A fitted model's guesses for possibly hypothetical materials.

When the (10-13) face of U2Re7Si8Tc [P6mm] is calculated with ML-DFT-r2SCAN, the work function Φ is 4.3 eV. We ran ML-DFT-r2SCAN on the (01-12) face of Mo4IrC3 [R-3m] and found that its work function Φ is 4.5 eV. When the (001) face of Sr4Cr25O40 [P2/m] is calculated with ML-DFT-r2SCAN, the work function Φ is 4.2 eV. When the (131) face of ScTi2Pt3 [Cmmm] is calculated with ML-DFT-PBEsol, the work function Φ is 4.0 eV.